Estimated by a model fitted to DFT

surrogate HSE06 hybrid DFT gives substitutional Cl on the C site paired with substitutional N on the C site (Cl_C–N_C) in 4H-SiC (remark: shallow levels aren't counted) a transition level ε(1+/2+) measured from the VBM of 2.17 eV.
ML-HSE06 hybrid DFT predicts that substitutional Ca on the Al site paired with substitutional Fe on the Al site (Ca_Al–Fe_Al) in wurtzite AlN (remark: shallow levels aren't counted) has a transition level ε(2-/1-) measured from the VBM of 3.98 eV.